According to ML-DFT-r2SCAN, the Cu(In) alloy at 850 K has a free energy of solute segregation to grain boundaries of -0.54 eV.

At the ML-DFT-r2SCAN level, the Mo(Tc) alloy at 450 K shows a free energy of solute segregation to grain boundaries of -0.42 eV.

According to ML-DFT-r2SCAN, the Pt(Y) alloy at 600 K has a free energy of solute segregation to grain boundaries of -0.72 eV.

At the ML-DFT-r2SCAN level, the Ru(Al) alloy at 700 K shows a free energy of solute segregation to grain boundaries of -0.36 eV.

At the ML-DFT-r2SCAN level, the Ti(F) alloy at 550 K shows a free energy of solute segregation to grain boundaries of -0.18 eV.

According to ML-DFT-r2SCAN, the Rh(Pt) alloy at 750 K has a free energy of solute segregation to grain boundaries of -0.22 eV.

According to ML-DFT-r2SCAN, the Co(Ru) alloy at 600 K has a free energy of solute segregation to grain boundaries of -0.23 eV.

At the ML-DFT-r2SCAN level, the Co(C) alloy at 550 K shows a free energy of solute segregation to grain boundaries of -0.68 eV.

According to ML-DFT-r2SCAN, the Al(Sn) alloy at 700 K has a free energy of solute segregation to grain boundaries of -0.66 eV.

According to ML-DFT-r2SCAN, the Ni(Bi) alloy at 550 K has a free energy of solute segregation to grain boundaries of -1.16 eV.

According to ML-DFT-r2SCAN, the Ti(Br) alloy at 650 K has a free energy of solute segregation to grain boundaries of -0.54 eV.

At the ML-DFT-r2SCAN level, the Cu(Au) alloy at 500 K shows a free energy of solute segregation to grain boundaries of -0.33 eV.

At the ML-DFT-r2SCAN level, As in Cu at 500 K shows a free energy of solute segregation to grain boundaries of -0.62 eV.

At the ML-DFT-r2SCAN level, Zn solute in hcp Co at 900 K shows a free energy of solute segregation to grain boundaries of -0.13 eV.

According to ML-DFT-r2SCAN, the Cu(Bi) alloy at 500 K has a free energy of solute segregation to grain boundaries of -1.04 eV.

According to ML-DFT-r2SCAN, Tc in Co at 500 K has a free energy of solute segregation to grain boundaries of -0.24 eV.

At the ML-DFT-r2SCAN level, Cd in Mo at 900 K shows a free energy of solute segregation to grain boundaries of -0.97 eV.

According to ML-DFT-r2SCAN, the W(Al) alloy at 500 K has a free energy of solute segregation to grain boundaries of -0.57 eV.

According to ML-DFT-r2SCAN, the Pt(C) alloy at 550 K has a free energy of solute segregation to grain boundaries of -0.36 eV.

At the ML-DFT-r2SCAN level, the W(Cl) alloy at 850 K shows a free energy of solute segregation to grain boundaries of -2.77 eV.

At the ML-DFT-r2SCAN level, the Ti(Ru) alloy at 650 K shows a free energy of solute segregation to grain boundaries of -0.54 eV.

At the ML-DFT-r2SCAN level, I in Al at 400 K shows a free energy of solute segregation to grain boundaries of -1.81 eV.

At the ML-DFT-r2SCAN level, the Ru(P) alloy at 550 K shows a free energy of solute segregation to grain boundaries of -1.42 eV.

According to ML-DFT-r2SCAN, the Ag(H) alloy at 850 K has a free energy of solute segregation to grain boundaries of 0.01 eV.

According to ML-DFT-r2SCAN, the Ru(Cr) alloy at 800 K has a free energy of solute segregation to grain boundaries of -0.18 eV.

At the ML-DFT-r2SCAN level, the Au(Mn) alloy at 600 K shows a free energy of solute segregation to grain boundaries of -0.05 eV.

According to ML-DFT-r2SCAN, I in Ta at 550 K has a free energy of solute segregation to grain boundaries of -1.25 eV.

At the ML-DFT-r2SCAN level, the Rh(Co) alloy at 650 K shows a free energy of solute segregation to grain boundaries of -0.18 eV.

According to ML-DFT-r2SCAN, B in Ni at 650 K has a free energy of solute segregation to grain boundaries of -1.61 eV.

According to ML-DFT-r2SCAN, Au in Ir at 550 K has a free energy of solute segregation to grain boundaries of -0.71 eV.

According to ML-DFT-r2SCAN, Ir in Al at 700 K has a free energy of solute segregation to grain boundaries of -0.62 eV.

According to ML-DFT-r2SCAN, I in Ag at 750 K has a free energy of solute segregation to grain boundaries of -0.60 eV.